Estimates, from a fitted model

For each compound: ML-estimated formation energy [eV/at.]; ML-estimated room-temperature thermal conductivity [W/(m K)]; ML-estimated coefficient of thermal expansion [ppm/K]; ML-estimated shear modulus G [GPa]
HClO$_4$ is -0.26, 2.03, 47, 6.9
CaSO$_3$ is -2.40, 2.52, 16, 29
LuSmO$_3$ is -3.85, 2.30, 9, 79
C2/m SbI4 is -0.21, 0.50, 33, 5.8
TlLiS is -0.84, 1.03, 26, 10
TlSrB$_2$F$_9$ is -3.18, 0.90, 24, 12
TmAs5S14 is -0.35, 1.39, 20, 10
Ge$_{0.4008}$Si$_{3.6072}$P$_{2.92}$ is -0.23, 9.5, 5.9, 48
SiW$_2$ is -0.16, 14.9, 7.1, 130
CTe$_4$Br$_2$ is 0.08, 0.89, 28, 7.3
MnNi$_2$Si is -0.44, 27.5, 13, 49
TeSi is -0.15, 3.89, 12, 19
RhNi$_2$Br$_3$Cl$_4$ is -0.82, 2.05, 21, 13
K$_2$H$_2$SeO$_5$ is -1.42, 1.12, 37, 11
EuIrO3 is -2.14, 6.6, 6.7, 73
Ce$_2$Li$_3$ is 0.01, 12.3, 24, 10
Ce3SnHg is -0.64, 1.09, 13, 25
Sm$_9$I$_5$O$_5$ is -2.39, 1.69, 18, 26
CrSrS$_4$ is -1.13, 1.77, 14, 18
Zr$_2$CeO$_6$ is -3.73, 4.76, 7.3, 78
DyAsO is -2.51, 5.8, 13, 46
Pm-3m HfFe is -0.29, 60, 7.0, 100
BiH$_3$ is 0.28, 4.12, 25, 7.4
Mg0.215Cr0.0457Fe0.7163O is -1.87, 5.6, 12, 63
AsCl$_5$ is -0.59, 1.33, 32, 4.4
rhombohedral ErBrO (R$\bar{3}$m, rhombohedral) is -3.29, 4.19, 16, 26
Cu$_{0.552}$K$_{0.368}$Co$_{2.07}$S$_4$ is -0.57, 3.13, 13, 38
Gd3TeF13 is -3.66, 1.25, 16, 27
EuIF is -3.08, 1.35, 23, 17
IrY$_2$ is -0.66, 4.88, 11, 23
Rb$_3$Sb$_4$F$_{15}$ is -2.61, 0.84, 29, 11
NaGeON is -1.25, 9.0, 10, 48